These calculated values have been blurred a little, so none is exact

formula, space group, system, method, remark, result
monoclinic ZrO2, -, Y on Zr's site next to interstitial H, approximate HSE06, -, transition level above valence band (0/-2) 4.04 eV
polar orthorhombic HfO2, -, C on O's site next to Mg on Hf's site, approximate HSE06, the host may rearrange around Mg_Hf(0), neutral complex dissociation energy 5.48 eV
α-Al2O3, R-3c, vacant O site as a nearest neighbour of a single C atom replacing O, approximate HSE06, the host may rearrange around C_O–v_O(+8); C_O–v_O(+8) may not be converged; C_O–v_O(+6) can rearrange into a lower defect; the host may rearrange around C_O–v_O(+6); C_O–v_O(+6) may not be converged, location of ε(+8/+6) above the valence band edge 0.41 eV
β-Ga2O3, -, C_O-Ti_Ga complex, approximate HSE06, -, stabilization energy of the pair in C_O(-1) + Ti_Ga(0) → C_O–Ti_Ga(-1) 0.97 eV
wurtzite AlN, -, Mg on the Al sublattice next to a single B atom replacing Al, approximate HSE06, -, +1/0 level relative to the VBM -0.51 eV
4H-SiC, -, 1NN complex of one Cl atom in place of a host C atom with one P atom in place of a host Si atom, approximate HSE06, -, "binding energy, neutral complex from neutral partners 1.91 eV"
Si-I, -, O_i defect with Au occupying one Si site as its nearest neighbour, approximate HSE06, -, reaction energy gain for Au_Si(+1) + O_i(0) → Au_Si–O_i(+1) 0.62 eV
wurtzite GaN, -, complex of a single Mg atom replacing Ga and Zn at a site normally held by Ga at nearest-neighbour separation, approximate HSE06, -, binding energy when E_F lies at the valence band's top 0.43 eV
"Hf0.5Zr0.5O2 in hafnia's polar orthorhombic form, with Hf and Zr in alternate (001) planes", -, carbon in place of one oxygen atom, approximate HSE06, -, +3/+2 thermodynamic level (from VBM) 2.89 eV